# Output of a DFT surrogate

We ran ML-r2SCAN on GaNb₂Ru₃ [P3̄m1] and found that its estimated band gap is 0.00 eV.
We ran ML-r2SCAN on Fr2TeCl2F4 [P-1] and found that its estimated band gap is 4.19 eV.
When AlCa₄In [C2/c] is calculated with ML-r2SCAN, the estimated band gap is 0.00 eV.
We ran ML-r2SCAN on B₂PZr₂ [R3̄m] and found that its estimated band gap is 0.00 eV.
We ran ML-r2SCAN+U on AlCu₅Ga₂O₁₃Rh₄ [Pc] and found that its estimated band gap is 1.20 eV.
We ran ML-r2SCAN on Bi₁₂RbSi₄ [Im3̄] and found that its estimated band gap is 0.00 eV.
We ran ML-r2SCAN on AsCrRh₆ [P4/mmm] and found that its estimated band gap is 0.00 eV.
When Ni₇Sb₂Sn [I4/mmm] is calculated with ML-r2SCAN, the estimated band gap is 0.00 eV.
When Co₃Ti₄ [R3̄] is calculated with ML-r2SCAN, the estimated band gap is 0.00 eV.
When GaSb₄Sr₄ [P4₂/nmc] is calculated with ML-r2SCAN+rVV10, the estimated band gap is 0.00 eV.
We ran ML-r2SCAN on ErPd3Zn2 [P63/mmc] (remark: 4f levels left out) and found that its estimated band gap is 0.00 eV.
When CoMg₂Sc₃ [P4/mmm] is calculated with ML-r2SCAN, the estimated band gap is 0.00 eV.
When S₃Sc₂ [P2₁/m] is calculated with ML-r2SCAN+rVV10, the estimated band gap is 1.51 eV.
When Al₃Co₂Zn [P4/mmm] is calculated with ML-r2SCAN, the estimated band gap is 0.00 eV.
When Tl2Ag2F7 [P3] is calculated with ML-r2SCAN, the estimated band gap is 0.08 eV.
When Na2Mg2Si5O13 [C2/m] is calculated with ML-r2SCAN, the estimated band gap is 5.50 eV.
When GeHf₂Te₄V₂ [C2] is calculated with ML-r2SCAN, the estimated band gap is 0.00 eV.
When AlCu₂InS₂Se₂ [P1] is calculated with ML-TASK, the estimated band gap is 1.54 eV.
We ran ML-optB86b-vdW on Sr3YNi4GeP3 [I4/m] and found that its estimated band gap is 0.00 eV.
We ran ML-PBEsol on Ge₃In₆N₁₃Zr₆ [P2/m] and found that its estimated band gap is 0.00 eV.
When SrLaPtSn2 [I-4m2] is calculated with ML-r2SCAN, the estimated band gap is 0.00 eV.
We ran ML-r2SCAN on B₁₄CoCr₃ErNd₃ [P4₁22] (remark: 4f levels left out) and found that its estimated band gap is 0.00 eV.
When CoPd₅Te₄ [C2] is calculated with ML-r2SCAN, the estimated band gap is 0.00 eV.
When Cs₉Fe₂O₁₀Ru [P2₁/c] is calculated with ML-r2SCAN, the estimated band gap is 0.86 eV.